# Machine-learning estimates (not calculations)

formula	space group	case	functional	remark	result
AuCu6Zn	Fm-3m	-	ML-r2SCAN meta-GGA	-	predicted E$_g$ 0.0 eV
Ga2 Ru1 Sc3	P4/mmm, No. 123	-	ML-r2SCAN meta-GGA	-	elastic shear modulus 57 GPa
La1 Ni3 W2	Fm$\bar{3}$m, No. 225	(110) facet	ML-r2SCAN meta-GGA	-	surface energy 1.5 J m-2
Au1 Ba6 Pd1	P$\bar{3}$1c, No. 163	-	ML-r2SCAN meta-GGA	-	predicted E$_g$ 0.0 eV
Zr3Ir on amorphous HfSiO4	-	-	ML-r2SCAN meta-GGA	a learned potential made the glass	rigid work of separation 2.7 J m-2
amorphous Hf49Nb20Bi18Ti13 oxide	-	-	ML-r2SCAN with HSE06's shift	a learned potential made the glass; this method failed a lab check	predicted Tauc gap energy E$_T$ 4.0 eV
In1 Pt8 Ru1 Sb16 Se3	P4$_2$, No. 77	-	ML-HSE06 hybrid DFT	-	predicted E$_g$ 0.0 eV
B3 K1 O5	C2/c, No. 15	(010) facet	ML-r2SCAN meta-GGA	-	VBM depth below vacuum 6.2 eV